These calculated values have been blurred a little, so none is exact.

For the (-1/-2) level relative to the valence band maximum for a defect pair of an Al-for-Si substitution and a missing N atom ($\mathrm{Al_{Si}}$–$\mathrm{V_{N}}$) in beta-Si$_3$N$_4$, the approximate DFT-HSE06 value is 3.97 eV.
With exchange and correlation described by approximate DFT-HSE06, the (0/-1) level relative to the valence band maximum for a defect pair of a substitutional Au dopant and a substitutional Ga dopant ($\mathrm{Au_{Si}}$–$\mathrm{Ga_{Si}}$) in c-Si is about 0.77 eV.
Approximate DFT-HSE06 puts the (0/-1) level relative to the valence band maximum for a defect pair of an Al-for-Si substitution and a B-for-C substitution ($\mathrm{Al_{Si}}$–$\mathrm{B_{C}}$) in 3C-SiC at about 0.97 eV.
Result for a defect pair of a Cl-for-C substitution and Si on the C site ($\mathrm{Cl_{C}}$–$\mathrm{Si_{C}}$) in 4H-SiC (P6$_3$mc, No. 186), approximate DFT-r2SCAN level, (+1/0) level relative to the valence band maximum: 2.26 eV.
The table lists the approximate DFT-HSE06 (0/-1) level relative to the valence band maximum for C on Si's site next to a vacancy of N in β-Si3N4 (P63/m) (remark: C_Si–v_N can rearrange into a lower defect) as about 3.8 eV.
The approximate DFT-HSE06 value of the (+1/0) level relative to the valence band maximum for a defect pair of a Sc-for-Hf substitution and a missing O atom ($\mathrm{Sc_{Hf}}$–$\mathrm{V_{O}}$) in ordered Hf$_{0.5}$Zr$_{0.5}$O$_2$ (Pc, No. 7, atomically ordered alloy) is 4.26 eV.
Estimated (+1/-1) level relative to the valence band maximum for an oxygen–tin divacancy ($\mathrm{V_{O}}$–$\mathrm{V_{Sn}}$) in tetragonal rutile SnO$_2$ (remark: the host may rearrange around v_O–v_Sn(+1); v_O–v_Sn can rearrange into a lower defect) (approximate DFT-r2SCAN): 0.35 eV.
